# Approximate values from a learned model for known or invented materials (not simulated directly)

amorphous Co₇₃B₁₂P₁₅ by ML-r²SCAN (remark: a learned potential made the glass) -> ΔE_form -0.08 eV/atom
amorphous C₄₇H₃₂Si₁₃N₈ (2.918 g/cc) by ML-r2SCAN+rVV10 (remark: a learned potential made the glass) -> ΔE_form 0.16 eV/atom
amorphous Zr₇₃H₂₇ (2.240 g/cc) by ML-r2SCAN+rVV10 (remark: a learned potential made the glass) -> ΔE_form -0.16 eV/atom
amorphous Si84Al16 oxynitride with 77% N by ML-r2SCAN+rVV10 (remark: a learned potential made the glass) -> ΔE_form -1.49 eV/atom
amorphous Co₆₅Zr₂₁B₁₄ by ML-r²SCAN (remark: a learned potential made the glass) -> ΔE_form -0.10 eV/atom
amorphous Si₄₂N₃₄H₂₄ (2.262 g/cc) by ML-r2SCAN+rVV10 (remark: a learned potential made the glass) -> ΔE_form -0.58 eV/atom
amorphous Ta₆₃N₃₃Ti₄ by ML-r²SCAN (remark: a learned potential made the glass) -> ΔE_form -0.62 eV/atom
amorphous Ba49Fe41Al10 oxynitride with 64% N by ML-r2SCAN+rVV10 (remark: a learned potential made the glass) -> ΔE_form -1.44 eV/atom
amorphous 86.9In₂O₃–13.1MgO (mol%) by ML-r2SCAN+rVV10 (remark: a learned potential made the glass) -> ΔE_form -1.83 eV/atom
amorphous Lu₀.₅₅La₀.₄₅O₀.₆N₀.₆ by ML-r2SCAN+rVV10 (remark: a learned potential made the glass) -> ΔE_form -2.52 eV/atom
amorphous Nb₀.₅₄Ti₀.₄₆O₀.₉₀₈N₀.₉₀₈ by ML-r2SCAN+rVV10 (remark: a learned potential made the glass) -> ΔE_form -2.15 eV/atom
amorphous 59.7Nb₂O₅–31.9MgO–8.4La₂O₃ (mol%) by ML-r2SCAN+rVV10 (remark: a learned potential made the glass) -> ΔE_form -2.98 eV/atom
amorphous 48.1Al₂O₃–45SnO₂–7Ga₂O₃ (mol%) by ML-r2SCAN+rVV10 (remark: a learned potential made the glass) -> ΔE_form -2.60 eV/atom
amorphous Ge₂₆Se₂₈Te₂₆S₂₀ by ML-r2SCAN+rVV10 (remark: a learned potential made the glass) -> ΔE_form -0.13 eV/atom
amorphous Mg69Zr31 oxide by ML-r2SCAN+rVV10 (remark: a learned potential made the glass) -> ΔE_form -3.18 eV/atom
amorphous 58ZrO₂–42BaO (mol%) by ML-r2SCAN+rVV10 (remark: a learned potential made the glass) -> ΔE_form -3.50 eV/atom